# Values estimated by a neural network for real and hypothetical materials

- ThInAsS in P4/nmm: ML-r2SCAN reflectance at 550 nm 37.2 %
- MgGa2Te4 in R-3m, rhombohedral: ML-r²SCAN+rVV10 shifted to the HSE06 gap photon energy hν at the 10 per micron onset of direct absorption 2.53 eV
- Ti3ZnAl3Ge2 in P4/mnc: ML-r2SCAN bulk/shear modulus ratio 1.65
- CaRh4Si in P6/mmm, hexagonal: ML-r2SCAN resistivity × MFP along the best axis 9.8 ×10⁻¹⁶ Ω m²
- Ca2GeZn in Amm2, orthorhombic: ML-r2SCAN cohesive energy per atom 2.88 eV per atom
- CaNiO3 in P63/mmc, hexagonal: ML-r²SCAN+U shifted to the HSE06 gap direct-transition absorption coefficient α(589 nm) 0.0 per μm
- Mg3BeS4 in P-43m, cubic: ML-r2SCAN lattice vibrational free energy at 50 K 52.4 meV/atom
- ordered Ba0.5Sr1.5Al3GeAu4 in I4mm, tetragonal: ML-r2SCAN reflectance at 650 nm 58.7 %
- Sc10In7Te9N11 in P21/c, monoclinic: ML-r2SCAN m*h,∥c 1.72 m0
- LiIBr2 in C2/m, monoclinic: ML-r2SCAN Eg (r2SCAN, no SOC) 1.38 eV
- C10H8ClN3Se2 in P-1, triclinic: ML-r²SCAN + spin-orbit coupling r2SCAN gap with SOC 1.94 eV
- ordered LiGaS1.5Se0.5 in C2, monoclinic: ML-r²SCAN+rVV10 shifted to the HSE06 gap photon energy hν at the 1 per micron onset of direct absorption 3.93 eV